1. ZrCu5 on InP(110): ML-r²SCAN interface energy 0.37 J/m²
2. tetragonal Sr4GeP4 (space group P4_2/nmc, no. 137), Sr-site vacancy, growth conditions most conducive to defect formation: ML-r2SCAN with HSE06 band edges (remark: further charges may be stable) formation energy with Fermi level in mid gap 2.93 eV
3. PtTe2 monolayer/Ru(10-11): ML-r2SCAN+rVV10 unrelaxed work of separation 2.10 J/m²
4. triclinic Li4Fe3Ti3Sb2O16 (space group P1, no. 1): ML-HSE06, on the structure from r2SCAN+U electronic permittivity 4.19
5. rhombohedral Nd5TeS4 (space group R-3m, no. 166), (10-110) surface: ML-RPBE adsorption energy of N by RPBE 0.45 eV
6. monoclinic K2Ni10Te3RuO21 (space group C2/m, no. 12): ML-r²SCAN estimated band gap 0.45 eV
7. orthorhombic Ca2SnO4(101) grown on rhombohedral LaAlO3(10-14): ML-r2SCAN+rVV10 with HSE06 band edges valence offset (film less substrate) -0.04 eV
8. glassy La–In–S (48 at.% La, 15 at.% In and 37 at.% S): ML-r2SCAN+rVV10 (remark: a learned potential made the glass) Young's modulus 50.7 GPa